These calculated values have been blurred a little, so none is exact

With approximate HSE06, we obtain for the C_O-C_O complex in monoclinic HfO2 (P21/c) (remark: a level of C_O–C_O may be missing) a binding energy (positive if they attract) (C_O(-1) + C_O(-1) → C_O–C_O(-2)) of 2.09 eV.

Calculations on the F_N substitutional defect and Cd at a site normally held by Ga side by side in wurtzite GaN with approximate HSE06 yield a charge-conserving binding energy for Cd_Ga(-1) + F_N(+2) → Cd_Ga–F_N(+1) of 1.84 eV.

With approximate HSE06, we obtain for a complex of a Cu atom occupying a Zn site and a Zn atom at an interstitial site in wurtzite ZnO a neutral-state association energy of 2.68 eV.

Calculations on chlorine at an oxygen site beside calcium at a zirconium site in monoclinic ZrO2 with approximate HSE06 yield a binding energy (positive if they attract) (Ca_Zr(-2) + Cl_O(+1) → Ca_Zr–Cl_O(-1)) of 0.62 eV.

Calculations on the Bi_Si substitutional defect with Sn on the Si sublattice as its nearest neighbour in diamond cubic Si (Fd-3m) with approximate HSE06 yield a binding energy of the neutral pair of -0.33 eV.

Calculations on the C_Si-Mg_Si complex in β-Si3N4 with approximate HSE06 yield a stabilization energy of the pair in C_Si(0) + Mg_Si(-2) → C_Si–Mg_Si(-2) of 0.41 eV.

Calculations on substitutional Sn on the Si site immediately neighbouring the Na_i defect in alpha-quartz SiO2 with approximate HSE06 (remark: the host may rearrange around Sn_Si–Na_i(-1); the host may rearrange around Na_i(-1)) yield a binding energy for E_F pinned at the conduction band's bottom of 2.32 eV.

With approximate HSE06, we obtain for P on C's site next to S on C's site in 4H-SiC (P63mc) an energy released by the reaction P_C(+1) + S_C(0) → P_C–S_C(+1) of -0.2 eV.

Calculations on F on O's site next to N on O's site in ZrSiO4 (I41/amd) with approximate HSE06 yield a binding energy for all-neutral constituents of 4.16 eV.

With approximate HSE06, we obtain for a missing indium atom beside zinc on the gallium site in InGaZnO4 (P2/m) (an ordered alloy) (remark: Zn_Ga–v_In can rearrange into a lower defect) a fixed-charge binding energy (q = -3) of -0.71 eV.

With approximate HSE06, we obtain for Cl at a Se site paired with a H interstitial in bulk 2H-WSe2 an association energy for Cl_Se(+1) + H_i(0) → Cl_Se–H_i(+1) of -0.13 eV.

With approximate HSE06, we obtain for the 1NN complex of a single Ga atom replacing As with interstitial Li in zinc-blende GaAs (F-43m) a binding energy (positive if they attract) (Fermi level at the valence band's top) of 0.11 eV.